Learned estimates of DFT results for real and hypothetical materials

We ran ML-DFT (r2SCAN) on the NaGaSi₇ (110) surface [No. 12] (from the bulk band edges) and found that its ionization energy is 4.3 eV.